Estimated by a model fitted to DFT

Crystal  Symmetry  Case  Method  Remark  Result
alpha-quartz SiO2  -  first-neighbour pair formed by Se at a site normally held by O and a vacancy left by a missing O atom  surrogate HSE06  -  binding energy (positive if they attract) (Fermi level at the valence band's top) -0.74 eV
wurtzite ZnO  P63mc  S_O-Sn_Zn pair  surrogate HSE06  shallow levels aren't counted  ε(+1/0) referenced to the valence band edge 2.46 eV
zinc-blende CdTe  -  Ta_Cd-Co_i pair  ML-predicted HSE06  shallow levels aren't counted  +2/+1 thermodynamic level (from VBM) 1.49 eV
cassiterite (SnO2)  -  Ca on Sn's site next to Zr on Sn's site  surrogate HSE06  shallow levels aren't counted  transition level below conduction band (+2/+1) 2.81 eV
zinc-blende ZnS  F-43m  Cr_i defect immediately neighbouring the Mn interstitial  ML-estimated HSE06  shallow levels aren't counted  0/-1 level, VBM-referenced 3.26 eV
GaN  -  As_N with a neighbouring V_N carrying total charge -1, wurtzite  ML-r2SCAN  -  long-range migration barrier 4.37 eV
θ-Al2O3  -  W_int(+6)  surrogate r2SCAN  -  activation energy for migration 2.6 eV
tetragonal SrTiO3  -  nearest-neighbour pair of one C atom in place of a host O atom and Ga substituting for Ti  ML-predicted HSE06  -  reaction energy gain for C_O(+4) + Ga_Ti(-1) → C_O–Ga_Ti(+3) 0.87 eV
HfSiO4  I41/amd  P migration by the interstitial mechanism, zircon-type, charge +3  surrogate r2SCAN  -  migration enthalpy 1.75 eV
AlAs  -  He(i) with charge 0, zinc-blende  surrogate r2SCAN  -  migration barrier 0.83 eV
carbon  Fd3̄m, no. 227  complex formed by a substitutional Mg atom and a vanadium interstitial  ML-predicted HSE06 hybrid DFT  shallow levels aren't counted  transition level above valence band (0/-1) 3.66 eV
monoclinic HfO2  -  complex of P in place of one Hf atom and Y at a Hf site  estimated HSE06  shallow levels aren't counted  transition level above valence band (-2/-4) 5.29 eV
HfZrO4  Pc  vacancy on the Zr site next to an extra, interstitial Li atom, an ordered alloy  ML-predicted HSE06  shallow levels aren't counted  ε(+1/0) − E_V 1.33 eV
crystalline InGaZnO4, with Ga and Zn ordered in rows  -  Ti_In substitution beside a B atom occupying a Ga site  surrogate HSE06  -  binding energy (positive if they attract) (Fermi level at the valence band's top) -0.2 eV
tungstenite (WS2)  P63/mmc  Re on W's site next to interstitial Co  ML-HSE06  -  fixed-charge binding energy (q = 0) 0.54 eV
hexagonal BN  -  substitutional Fe on the B site in the first coordination shell of one Cu atom in place of a host B atom  ML-estimated HSE06  shallow levels aren't counted  transition level for +1/0 relative to the VBM 0.55 eV
zinc-blende SiGe  F-43m  B on Si's site next to Na on Ge's site, an ordered alloy  estimated HSE06  -  binding energy, neutral complex from neutral partners 1.01 eV
hexagonal La2O3  P-3m1  1NN complex of the La interstitial with Zn at a site normally held by La  ML-predicted HSE06  shallow levels aren't counted  ε(+3/+2) measured down from the conduction band edge 4.89 eV
β-Ga2O3  -  Mo substituting for Ga in the first coordination shell of an interstitial O atom  ML-estimated HSE06  -  binding energy in the neutral charge state 1.49 eV
bixbyite Sc2O3  -  Hf_Sc-N_O pair  ML-HSE06  -  energy lowering upon pairing, Hf_Sc(+1) + N_O(+2) → Hf_Sc–N_O(+3) -0.62 eV
bixbyite In2O3  Ia-3  substitutional P on the O sublattice beside F on the O site  surrogate HSE06  shallow levels aren't counted  location of ε(+6/+4) above the valence band edge 1.09 eV
β-Si3N4  -  single Hf atom replacing Si and the Sn_Si substitutional defect on neighbouring sites  ML-estimated HSE06  shallow levels aren't counted  ε(0/-2) referenced to the valence band edge 3.99 eV
silicon  -  nearest-neighbor pair of an extra, interstitial sodium atom and substitutional silver on the silicon sublattice  surrogate HSE06  -  neutral-state association energy 1.14 eV
α-quartz GeO2  -  Ga in place of one Ge atom next to substitutional Mg on the Ge sublattice  ML-estimated HSE06  shallow levels aren't counted  +1/0 ionization level above the VBM 0.96 eV